Task: estimate the ML-DFT (r2SCAN) result for Rb2La2Ta2O9 [P4/mmm, #123] (at 300 K).
Answer: lattice thermal conductivity without isotope scattering 3 W m⁻¹ K⁻¹